We used a machine-learned model to estimate what the named method would give for every value below; these are not calculations or measurements. Some random noise has been added.

The binding energy Eb (> 0 is attractive) for neutral pair from neutral constituents that surrogate HSE06 assigns to a P dopant on an O site neighboring a Ta dopant on a Hf site in ordered Hf0.5Zr0.5O2 (Pc, monoclinic, long-range-ordered alloy) is 2.3 eV.
When RuAl(110) on MoB<sub>2</sub>(10-14) with 8.6e14 Mg atoms per square centimetre where the two meet (remark: this method has passed no lab check, and failed one on pairs that react) is treated with surrogate r²SCAN+rVV10, the separation energy per unit area (after relaxation, impurity kept on the side that minimizes the energy) is 2.69 J m⁻².
For reference, the surrogate HSE06 defect binding energy (pair and separate parts all uncharged, positive means bound) for substitutional Ru on the Mo site with N occupying one S site as its nearest neighbour in monolayer MoS<sub>2</sub> is about 0.8 eV.
Checked the surrogate HSE06 binding energy (separated minus paired, all defects neutral) for the N adatom next to an added vanadium atom on top of the layer in monolayer MoTe<sub>2</sub> and got 1.1 eV.
The surrogate r2SCAN number for the dopant segregation energy (positive if the dopant prefers the semiconductor interior to every interface site) of interstitial Pt at the Gd<sub>3</sub>Si<sub>5</sub>/Ge(001) interface (remark: an idealized interface) is -4.0 eV.
